# Properties predicted by machine learning for known or invented materials (not first-principles results)

ML-r2SCAN and HSE06 gives TaNbNi2O8 in P2_1/c, #14 a refractive index anisotropy (Δn) of 0.387.
ML-r²SCAN predicts that SrSi2B2WO11 in P-31c, #163 has a refractive index anisotropy (Δn) of 0.103.
ML-HSE06 gives Cu2InGaS4 in I-4, #82 a refractive index anisotropy (Δn) of 0.015.
ML-HSE06 gives Li3NbO4 in Pmn21 a refractive index anisotropy (Δn) of 0.035.
ML-r²SCAN predicts that Bi2(SO4)3 in R32 has a refractive index anisotropy (Δn) of 0.023.
ML-r2SCAN and HSE06 predicts that Y3TaSnO10 in P4_2/mnm, #136 has a refractive index anisotropy (Δn) of 0.116.
ML-r²SCAN gives Ag2MgSiS4 in I-42m, #121 a refractive index anisotropy (Δn) of 0.083.
ML-HSE06 predicts that SrCa7As8 in C2, #5 has a refractive index anisotropy (Δn) of 0.468.